Estimates for ideal, clean interfaces

Calculations on tetragonal zirconia-structured HfO2 (001) covered by Re (0001) with surrogate r2SCAN+rVV10 (remark: this method failed a lab check: a work of adhesion's change between two substrates) yield an ideal work of separation (W_sep) of 1.8 J/m2.
With surrogate r2SCAN+rVV10, we obtain for tetragonal TiAl3 (001)/skutterudite IrAs3 (100) (remark: this method failed a lab check: work of separation) a separation work of 2.48 J/m2.
With surrogate r2SCAN+rVV10, we obtain for orthorhombic Cu2SnTe3 (010)/hexagonal GaS (0001) (remark: this method failed a lab check: work of separation) a separation work of 0.19 J/m2.
With surrogate r2SCAN+rVV10, we obtain for orthorhombic BaPdS2 (010)/monoclinic SrSiO3 (11-1) a separation work of 0.69 J/m2.